Estimates for ideal, clean interfaces

With estimated r²SCAN+rVV10, we obtain for a film of cubic SrSe(100) on cubic ZnAl2O4(100) a work per unit area to separate the interface into two free surfaces of 1.2 J m-2.
With estimated r²SCAN+rVV10, we obtain for a film of rhombohedral As(0001) on cubic ScSe(100) a work per unit area to separate the interface into two free surfaces of 0.6 J m-2.
Calculations on a film of tetragonal Ni2B(101) on hexagonal Hf5Ge3(0001) with estimated r²SCAN+rVV10 yield a work per unit area to separate the interface into two free surfaces of 4.1 J m-2.
Calculations on a film of Co(0001) on lithium metasilicate-structured Li2SiO3(100) with estimated r²SCAN+rVV10 (remark: this method failed a lab check: a work of adhesion's change between two substrates) yield a reversible work per unit area to separate the interface into two free surfaces of 0.6 J m-2.
Calculations on a film of cubic ScSb(100) on hexagonal Tm(0001) with estimated r²SCAN+rVV10 yield a work per unit area to separate the interface into two free surfaces of 2.1 J m-2.
Calculations on P-3m1 TiTe2(0001) on R-3m Ba3V2O8(0001) with estimated r²SCAN+rVV10 (remark: this method failed a lab check: work of separation) yield a work per unit area to separate the interface into two free surfaces of 0.3 J m-2.
With estimated r²SCAN+rVV10, we obtain for Pm-3m YbHg(110) on Pm-3n V3Sb(100) a work per unit area to separate the interface into two free surfaces of 2.2 J m-2.
With estimated r²SCAN+rVV10, we obtain for a film of trigonal Ti6O(0001) on hexagonal SrAg5(0001) a work per unit area to separate the interface into two free surfaces of 3.1 J m-2.